Estimated by a model fitted to DFT

1. I4/mmm TiGa₃(101)/I4/m Zr₅Te₄(110): ML-estimated r2SCAN+rVV10 ideal work of separation 1.3 J m⁻²
2. P6₃/mmc Zr(10-11)/P6₃/mmc Cd(0001): ML-estimated r2SCAN+rVV10 ideal work of separation 2.31 J m⁻²
3. F-43m AlSb(110)/Fm-3m Rb₂S(110): ML-estimated r2SCAN+rVV10 ideal work of separation 0.57 J m⁻²
4. I41md TaP(001) on Fm-3m TbTe(100): ML-estimated r2SCAN+rVV10 ideal work of separation 2.34 J m⁻²
5. Y₂Si₂O₇(111) with a RuAl(110) overlayer: ML-estimated r2SCAN+rVV10 (remark: this method failed a lab check: a work of adhesion's change between two substrates) ideal work of separation 1.02 J m⁻²
6. P42/mnm RuO2(110) on I4/mmm SrGa4(112): ML-estimated r2SCAN+rVV10 ideal work of separation 2.45 J m⁻²
7. Cmcm YSi(010)/P6₃/mmc PtSb(10-10): ML-estimated r2SCAN+rVV10 ideal work of separation 2.08 J m⁻²
8. Pm-3m VTc(110)/P-3m1 La₂O₂S(01-11): ML-estimated r2SCAN+rVV10 (remark: this method failed a lab check: work of separation) ideal work of separation 1.57 J m⁻²
9. R-3m PtTe(0001)/P2₁/m HfTe₃(001): ML-estimated r2SCAN+rVV10 ideal work of separation 0.38 J m⁻²
10. Pna2₁ ZnGeN₂(100)/I4₁/amd GdVO₄(110): ML-estimated r2SCAN+rVV10 ideal work of separation 1.03 J m⁻²
11. C2/m Pt₃Si(11-1)/I4/mmm TiGa₃(112): ML-estimated r2SCAN+rVV10 ideal work of separation 3.39 J m⁻²
12. YSi(010) with a Pd(001) overlayer: ML-estimated r2SCAN+rVV10 (remark: this method has passed no lab check, and failed one on pairs that react) ideal work of separation 3.74 J m⁻²
13. Pm-3m YAg(110)/Immm V₃B₄(001): ML-estimated r2SCAN+rVV10 ideal work of separation 3.31 J m⁻²
14. Fm-3m SrCl₂(111)/Fm-3m PbS(111): ML-estimated r2SCAN+rVV10 ideal work of separation 0.17 J m⁻²
15. Fm-3m TiC(100)/P-3m1 MgBe₂N₂(0001): ML-estimated r2SCAN+rVV10 (remark: this method failed a lab check: work of separation) ideal work of separation 0.78 J m⁻²
16. P-3m1 CaI2(0001) on Fm-3m BaF2(111): ML-estimated r2SCAN+rVV10 ideal work of separation 0.25 J m⁻²
17. P6₃/mmc Re(10-10)/Fm-3m KF(100): ML-estimated r2SCAN+rVV10 (remark: this method failed a lab check: work of separation) ideal work of separation 0.53 J m⁻²
18. Cmcm NiB(010)/Fd-3m LaNi₂(110): ML-estimated r2SCAN+rVV10 ideal work of separation 3.34 J m⁻²
19. P-6m2 TaN(11-20) on Fm-3m TbN(100): ML-estimated r2SCAN+rVV10 (remark: this method failed a lab check: work of separation) ideal work of separation 2.79 J m⁻²
20. P4/mbm Nb₃B₂(100)/Fm-3m NaBr(110): ML-estimated r2SCAN+rVV10 (remark: this method failed a lab check: work of separation) ideal work of separation 0.97 J m⁻²
21. Pmmn Cu3Al(001) on P63/mmc Sr(0001): ML-estimated r2SCAN+rVV10 ideal work of separation 1.97 J m⁻²
22. P2₁/c As₂Se₃(010)/Fm-3m PbS(110): ML-estimated r2SCAN+rVV10 ideal work of separation 0.41 J m⁻²
23. I4/mmm ZrAl3(001) on C2/m Gd3BiO3(100): ML-estimated r2SCAN+rVV10 (remark: this method failed a lab check: work of separation) ideal work of separation 1.52 J m⁻²
24. Fm-3m Ir(110)/Fd-3m La₂Zr₂O₇(110): ML-estimated r2SCAN+rVV10 (remark: this method failed a lab check: work of separation) ideal work of separation 1.54 J m⁻²